Compound & Space group & Case & Functional & Remark & Result \\
\hline
a-As$_{20}$S$_{80}$ & - & - & ML-r2SCAN+D3 & a learned potential made the glass & energy of formation (E$_{form}$) 0.02 eV per atom \\
Nb$_{3}$Au gate electrode on a-HfO$_{2}$, with 7 interfacial O atoms per nm² & - & - & ML-DFT (r2SCAN) & a learned potential made the glass & unrelaxed W$_{ad}$ 3.00 J m-2 \\
Co$_{4}$GeNiU$_{4}$ & P312 & - & ML-DFT (PBEsol) & - & ΔH$_{f}$ -0.24 eV per atom \\
CdCl$_{3}$Li & Pnma & - & ML-r2SCAN+rVV10 & - & valence-band hole effective mass 2.69 m₀ \\
Au$_{12}$B$_{4}$MgMoZr$_{3}$ & P6/mmm & - & ML-DFT (r2SCAN) & - & shear modulus G 45.0 GPa \\
K in the Ru matrix (T = 750 K) & - & - & ML-DFT (r2SCAN) & - & ΔG$_{seg}$ (bulk → GB) -1.70 eV \\
CaBe2N2 & C2 & - & ML-DFT (r2SCAN) & - & predicted bandgap energy 2.63 eV \\
aluminum telluride (Al$_{2}$Te$_{3}$) & Pmmn & (201)-oriented surface & ML-DFT (r2SCAN) & - & γ$_{surf}$ 0.27 J m-2 \\
La5RuIr6 & Immm & - & ML-DFT (r2SCAN) & - & predicted bandgap energy 0.00 eV \\
Al2Sb2Te3 & R-3m & (10-11) surface & ML-r2SCAN+rVV10 & - & γ$_{surf}$ 0.47 J m-2 \\
Ti4ZrBi4 & I4/m & (110) surface & ML-DFT (r2SCAN) & - & F adsorption energy (r2SCAN) -1.78 eV \\
MoO$_{6}$Zn$_{3}$ & R3 & neutral vacancy on the zinc sublattice, under zinc-rich conditions & ML-DFT (r2SCAN) & - & E$_{form}$ 5.22 eV \\
CaO$_{4}$Sr$_{2}$ & I4$_{1}$/a & chlorine-on-oxygen substitution & ML-r2SCAN with HSE06 band edges & further charges may be stable & (+1/0) charge transition level above the VBM 1.81 eV \\
BiNdO$_{4}$ & C2/c & - & ML-hybrid DFT (HSE06) & 4f levels left out & predicted bandgap energy 2.27 eV \\
KTa$_{0.5}$Sb$_{0.5}$O$_{3}$–KTa$_{0.75}$Nb$_{0.25}$O$_{3}$ heterointerface, (001) orientation, at the in-plane lattice constant of NdScO$_{3}$ & - & - & an ML model of a dielectric-dependent hybrid + spin-orbit coupling & this method failed a lab check & valence band offset (KTa$_{0.5}$Sb$_{0.5}$O$_{3}$ relative to KTa$_{0.75}$Nb$_{0.25}$O$_{3}$) -0.35 eV \\
Hf$_{3}$AlN (010)/6H SiC (0001)B contact & - & - & ML-r2SCAN+rVV10 with HSE06 band edges & this method failed a lab check & n-SBH 0.65 eV \\
a-As$_{77}$Sb$_{23}$ & - & - & ML-r2SCAN+rVV10 & a learned potential made the glass & gravimetric density 5.29 g/cm³ \\
amorphous Al60Y29Si11 oxide & - & - & ML-r2SCAN with HSE06's shift & a learned potential made the glass; this method failed a lab check & predicted optical band gap (Tauc) 5.94 eV \\
In2TeS & Cm & - & ML-r2SCAN+rVV10 & - & shear modulus G 14.1 GPa \\
LiMgAlP2 & F-43m & (111) surface, from the bulk band edges & ML-DFT (r2SCAN) & - & IP 4.23 eV \\
amorphous 74.1HfO$_{2}$·17.6Ta$_{2}$O$_{5}$·8.2SiO$_{2}$ & - & - & ML-r2SCAN+rVV10 & a learned potential made the glass & gravimetric density 8.43 g/cm³ \\
amorphous Ir70Mg17P13 oxide & - & - & ML-r2SCAN+rVV10 & a learned potential made the glass & formation energy relative to the pure elements -1.73 eV per atom \\
Cs$_{2}$Fr$_{4}$Gd$_{3}$I$_{18}$Na$_{3}$ & C2 & - & ML-hybrid DFT (HSE06) & - & predicted bandgap energy 3.80 eV \\
MoO$_{6}$Y$_{2}$ & P-3 & - & ML-r2SCAN, quasi-harmonic to first order & - & mean linear thermal expansion coefficient at 300 K from r2SCAN 11.5 ×10⁻⁶ K⁻¹ \\
amorphous SiO$_{2}$/HfO$_{2}$ stack with an oxide layer whose cations are 75% dysprosium and 25% germanium & - & - & ML-DFT (r2SCAN) & a learned potential made the glass; this method failed a lab check; the HfO2 is largely crystalline & ΔV$_{th}$ -0.312 V \\
HgCdTe$_{2}$ (112) [zincblende (110)] with a RbF (100) overlayer, fit 2 & - & - & ML-r2SCAN+rVV10 & this method failed a lab check & interface separation energy 0.21 J m-2 \\
Au (001)/ScPO$_{4}$ (100) stack & - & - & ML-r2SCAN+rVV10 & this method failed a lab check & work of interfacial separation per unit area 0.55 J m-2 \\
1L-GeS in contact with HfTe$_{2}$ & - & - & ML-r2SCAN+rVV10 with HSE06 band edges & this method failed a lab check & n-SBH 1.72 eV \\
Li4Ta3Ag9Sn2S18 & C2 & - & ML-DFT (r2SCAN) & - & optical dielectric constant calculated with r2SCAN 5.29 \\
interface between NbNi$_{3}$ and β-Ga$_{2}$O$_{3}$ (100) & - & - & ML-r2SCAN with HSE06 band edges & this method failed a lab check & n-SBH 0.44 eV \\
β-Ga2O3/β-AlGaO3 on β-AlIn0.5Ga0.5O3(001) & - & - & an ML model of a dielectric-dependent hybrid + spin-orbit coupling & this method failed a lab check & valence band offset (β-Ga$_{2}$O$_{3}$ relative to β-AlGaO$_{3}$) 0.10 eV \\
Zr2TiS6 & C2/m & - & ML-r2SCAN+rVV10 & - & valence-band hole effective mass 0.59 m₀ \\